Estimates for ideal, clean interfaces

compound; functional; remark; work of separation [J/m²]
P4/mmm TiAl(101) on Fd-3m CoCr2O4(111); ML-estimated r²SCAN+rVV10; this method failed a lab check: work of separation; 3.04
Cu(111) on O-ended PtCoO2(0001) (delafossite structure); ML-estimated r²SCAN+rVV10; this method has passed no lab check, and failed one on pairs that react; 2.96
cubic HfW₂ (110)/rhombohedral NdAlO₃ (101̄4); ML-estimated r²SCAN+rVV10; this method failed a lab check: work of separation; 2.68
hexagonal Be (0001)/rhombohedral Ba₂NF (101̄4); ML-estimated r²SCAN+rVV10; this method failed a lab check: work of separation; 1
MgCu2-type ScNi₂ (110)/cubic LaPb₃ (110); ML-estimated r²SCAN+rVV10; -; 2.57
A15 Nb₃Te (111)/tetragonal Ti₄O₅ (101); ML-estimated r²SCAN+rVV10; -; 3.38
Pm-3m ZrRh3(100) on Pm-3m TbZn(100); ML-estimated r²SCAN+rVV10; -; 4.53
Im-3m Nb(100) on P4/mbm YB4(001); ML-estimated r²SCAN+rVV10; -; 5.99
TiSi₂ (001) [Fddd]/full-Heusler Co₂MnSn (110); ML-estimated r²SCAN+rVV10; -; 3.72
P42/mnm CrO2(100) on Fm-3m Ni(111); ML-estimated r²SCAN+rVV10; -; 1.79
Al (111) in contact with SrO (110); ML-estimated r²SCAN+rVV10; this method failed a lab check: a work of adhesion's change between two substrates; 1.61
cubic LaRu₂ (110)/monoclinic PbTi₃O₇ (100); ML-estimated r²SCAN+rVV10; this method failed a lab check: work of separation; 1.97
rhombohedral As (0001)/hexagonal Dy (0001); ML-estimated r²SCAN+rVV10; -; 2.02
CuAu (101) in contact with YVO₄ (110); ML-estimated r²SCAN+rVV10; this method failed a lab check: a work of adhesion's change between two substrates; 0.61
tetragonal Pt₂Si (100)/cubic GaAs (100); ML-estimated r²SCAN+rVV10; this method failed a lab check: work of separation; 1.7
Cmcm Ta3N5(110) on Pcca BiGaO3(010); ML-estimated r²SCAN+rVV10; -; 0.79
NaCl-type LiI (110)/tetragonal Pb₂ZrTiO₆ (100) [perovskite (110)]; ML-estimated r²SCAN+rVV10; -; 0.83
I-42d CuInS2(101) on I4/mmm Sr2ZnN2(001); ML-estimated r²SCAN+rVV10; -; 0.59
TiSi₂ (001) [Fddd]/CrB-type TaB (001); ML-estimated r²SCAN+rVV10; -; 4.57
Be (0001) in contact with WO₃ (010); ML-estimated r²SCAN+rVV10; this method failed a lab check: a work of adhesion's change between two substrates; 1.58
tetragonal ZnF₂ (100)/cubic Mg₂Si (110); ML-estimated r²SCAN+rVV10; -; 1.71
trigonal Ta₂C (101̄0)/2H delafossite AgAlO₂ (112̄0); ML-estimated r²SCAN+rVV10; this method failed a lab check: work of separation; 3.48
monoclinic Co₂Al₉ (101)/tetragonal Hf₂Si (211); ML-estimated r²SCAN+rVV10; -; 3.36
cubic TbHg (100)/cubic LaRu₂ (100); ML-estimated r²SCAN+rVV10; -; 3.44